Machine-learning estimates, not calculations

With ML-HSE, we obtain for the P_O-W_Si associate in sinoite (Si₂N₂O) (remark: shallow levels aren't counted) a transition level below conduction band (-2/-3) of 0.2 eV.
Calculations on the Mo_Ga-Si_Ga associate in ZB GaAs with surrogate HSE (remark: shallow levels aren't counted) yield a transition level below conduction band (+2/+1) of 0.87 eV.
With ML-predicted HSE, we obtain for the Ge_Zr-V_Hf associate in ordered Hf₀.₅Zr₀.₅O₂ (Pc, No. 7) (atomically ordered alloy) (remark: shallow levels aren't counted) a transition level below conduction band (-2/-4) of 3.68 eV.
With ML-estimated HSE, we obtain for the Ba_Zn-Be_Ga associate in ZnGaInO₄ (P2/m, No. 10) (atomically ordered alloy) (remark: shallow levels aren't counted) a transition level below conduction band (0/-1) of 1.82 eV.